Estimates, from a fitted model

RT ML-estimated average atomic volume of Sr2Co0.66Ta0.34O4: 13.98 Å³
% BaGd6Si3B6O24F2: ML-estimated volume per atom = 11.04 Å³
Ca2NiCrO6 has an ML-estimated volume per atom of approximately 10.71 Å³.
For Na3LiMo2H12Se14: ML-estimated atomic volume Ω ≈ 17.02 Å³ per atom